Learned estimates of DFT results for known or invented materials (not simulated directly).

Ru<sub>5</sub>AlSb (P4/mmm, #123) by ML-DFT-r2SCAN => cohesive energy of the solid 5.35 eV per atom
Hf<sub>4</sub>TaN<sub>4</sub> (I4/m, #87) by ML-DFT-r2SCAN => energy width ΔE of the hyperbolic window 0.000 eV